The following values are all machine-learning estimates of the named functional's results, rather than calculations or measurements. Some random noise has been added.

Property: Eb (neutral pair from neutral constituents, energy cost of separating the pair); system: the V_Zr-Cu_i complex in ZrSiO4 (zirconium orthosilicate) (#141); ML-HSE06 value: 8.7 eV.
Property: segregation energy (energy change on moving the dopant from inside the semiconductor to its most stable interface site); system: the YGa2 (relaxed from COD 1523117)/silicon(100) heterointerface hosting lithium at an interstitial site (remark: an idealized interface); ML-r2SCAN value: about -0.46 eV.
For a system consisting of the Ti_i defect at an interface site in the cobalt/silicon(100) stack (remark: an idealized interface), the ML-r2SCAN dopant segregation energy is -1.4 eV.
Note on one niobium atom in an interstitial position at an interface site in the Si0.6Ca0.4O1.16N0.29/SiGe(100) stack (remark: an idealized interface; a learned potential made the glass): solute segregation energy (energy with the dopant at its preferred interface site less that with it in the semiconductor) with ML-r2SCAN is -1.60 eV.
In this work, the interstitial detachment energy (cost of moving the added interstitial far from the cluster, all species neutral) for the gold interstitial bound to the Sb2V complex in Ge (germanium) at the ML-HSE06 level is about 3.69 eV.
For copper(111) on MoSi-ended A15-structured trimolybdenum silicide (001) with an amount of nitrogen equivalent to 3/4 ML trapped beneath the film (remark: this method has passed no lab check, and failed one on pairs that react), the ML-r2SCAN+rVV10 interfacial work of separation (both surfaces relaxed, impurity retained by the one that binds it more strongly) is 2.2 J m-2.
Turning to the Pt–Mn complex (Pt_Si–Mn_i) in Si, the ML-HSE06 E_bind for neutral pair from neutral constituents (positive means attraction) amounts to about 1.8 eV.
For a system consisting of a complex of vanadium at an interstitial site and a W-on-Ga substitution in beta-Ga2O3 (C2/m, No. 12), the ML-HSE06 binding energy (energy cost of separating the pair) for neutral pair from neutral constituents is 0.19 eV.
Using ML-HSE06, we find that the binding energy (isolated defects minus complex) for neutral pair from neutral constituents for a pair made of substitutional tantalum and an interstitial chromium atom (Ta_Si–Cr_i) in diamond cubic silicon (Fd-3m) is 1.5 eV.
The relaxed work of separation (impurity left on the energetically preferred surface) for the titanium nitride (001)/hafnium oxide (111) (baddeleyite type) boundary decorated with 2.1 atoms/nm² of titanium (remark: this method failed a lab check: a work of adhesion's change between two substrates), according to ML-r2SCAN+rVV10, is 1.2 J m-2.
If ML-HSE06 is used for 1L-MoSe2 containing an adsorbed vanadium atom and the Au_Mo substitutional defect as nearest neighbours (remark: all defects neutral), the resulting pairwise binding energy is 2.74 eV.
For substitutional boron located at the silicon(111)/VIr boundary (remark: an idealized interface), the ML-r2SCAN segregation energy (minimum dopant energy over interface sites minus its energy within the semiconductor) is -1.2 eV.
As for substitutional phosphorus on the Si site at the junction of palladium (fcc) and silicon(100) (remark: an idealized interface), the interfacial segregation energy with ML-r2SCAN comes out at about -0.95 eV.
For the Na(Si)–Ta(Si) complex in zinc-blende SiGe (an ordered alloy), ML-HSE06 gives the binding energy (positive if they attract) (between neutral defects) as 1.6 eV.
With the ML-r2SCAN+rVV10 functional, the work of separation for cobalt aluminide (110) deposited over 0.58 ML of aluminum on rhombohedral MoB2-structured molybdenum diboride (01-12) (remark: this method has passed no lab check, and failed one on pairs that react) works out to 3.5 J m-2.
For reference, the ML-r2SCAN film-substrate work of separation (including relaxation, with the impurity remaining on the surface where it is more stable) for the nickel(111)/N-ended ε-Fe2N-structured ditantalum nitride (11-21) junction incorporating fluorine at a coverage of 0.58 ML (remark: not checked against measurements) is about 0.5 J m-2.
Question: For the titanium aluminide (101)/hafnium oxide (101) (tetragonal zirconia type) junction incorporating a sheet density of 6.7e14 fluorine atoms per cm² (remark: this method failed a lab check: a work of adhesion's change between two substrates), what is the relaxed work of separation in ML-r2SCAN+rVV10? Answer: 1.05 J m-2.
